However they are worded, all statements below give machine-learned estimates of the named method's results, not calculations or measurements. Some random noise has been added.

Turning to the As-on-Ge substitution located at the germanium(100)/zirconium nitride boundary (remark: an idealized interface), the ML-predicted DFT-r2SCAN energy of segregation (dopant at the optimal interface site minus dopant in the semiconductor) amounts to -1.96 eV.
Checked the ML-predicted DFT-r2SCAN dopant segregation energy for one S atom in place of a host Ge atom where C49-TiSi2 meets germanium(111) (remark: an idealized interface) and got about -4.0 eV.
Entry for P on the Si sublattice placed at the yttrium-on-silicon(111) interface (remark: an idealized interface): ML-predicted DFT-r2SCAN segregation energy per atom (most stable interface position minus a position inside the semiconductor) = -3.1 eV.
Entry for TiRh3 on SiGe(110) with the O_i defect at the interface (remark: an idealized interface): ML-predicted DFT-r2SCAN dopant segregation energy = -0.4 eV.
We report the ML-predicted DFT-r2SCAN segregation energy (energy change on moving the dopant from inside the semiconductor to its most stable interface site) for one Cr atom in an interstitial position at the interface of germanium(100) with an overlayer of Y3Si5 (remark: an idealized interface) as -3.0 eV.
If ML-predicted DFT-r2SCAN is used for one S atom in place of a host Si atom at the interface that silicon(110) forms with zinc (remark: an idealized interface), the resulting interface segregation energy (referenced to the dopant inside the semiconductor, negative if the best interface site attracts it) is -2.5 eV.
Density functional theory with ML-predicted DFT-r2SCAN puts the best-site segregation energy for one F atom in an interstitial position placed at the nickel disilicide-on-germanium(100) interface (remark: an idealized interface) at about -0.7 eV.
